Machine-learning estimates, not calculations

According to estimated r²SCAN+rVV10, boron arsenide (111)B covered by yttrium fluorosulfide (0001) has a work of separation of 0.43 J/m^2.